At the ML-DFT (LDA) level, aluminum fluoride oxide in #123 shows a bulk modulus of 208 GPa.
At the ML-r2SCAN+rVV10 level, Cs3RbCaV3Br6Cl6 in R-3 shows a bulk modulus of 22.1 GPa.
According to ML-DFT-r2SCAN, La2Cu3GeP4Pd4 in #58 has a bulk modulus of 128 GPa.
At the ML-r2SCAN+rVV10 level, Sc4Bi3Au in #65 shows a bulk modulus of 73 GPa.